According to ML-HSE06, PbFeIO6 in P312, no. 149 has an estimated VBM–CBM gap of 2.72 eV.

At the ML-HSE06 level, KLiPu2Te6S13 in Cmcm, no. 63 shows an estimated VBM–CBM gap of 1.17 eV.